These calculated values have been blurred a little, so none is exact.

The conduction band offset (SnF4 relative to InP) that approximate r2SCAN+rVV10 with HSE06 band edges assigns to a SnF4 (001)/InP (100) junction is 0.05 eV.
Density functional theory with approximate r2SCAN+rVV10 with HSE06 band edges puts the conduction band offset (TiO2 relative to GeTe) for a TiO2 (100) (P42/mnm)/cubic GeTe (100) junction at about -0.19 eV.
For the electron Schottky barrier shift ΔφBn for substitutional B on Ge site 3 (5 Ti, 1 Ge and 1 Si neighbors) in the amorphous Ti0.50(Si,Ge)0.50 contact film on Si0.5Ge0.5 (sample 13), the approximate HSE06 (VASP, unrelaxed, k points: 2) value is 0.2 eV.
The short answer is that the approximate r²SCAN barrier to long-range migration in three dimensions for hafnium interstitial migration in zinc blende gallium(III) antimonide (F-43m, charge state +2, unpaired electrons: 2) (remark: If the spin changes on the way, to 0 unpaired electrons, the barrier in r2SCAN could be as low as 1.38 eV) is about 1.7 eV.
